Machine-learning estimates, not calculations

ML-estimated HSE06 gives a complex of a F_O substitution and indium substituting for zirconium in monoclinic ZrO2 (remark: shallow levels aren't counted) a transition level below conduction band (+1/0) of 4.87 eV.
estimated HSE06 gives the Ag_Si-Cd_Si complex in α-quartz SiO2 a pair binding energy for a Fermi level at the conduction band's bottom of -2.52 eV.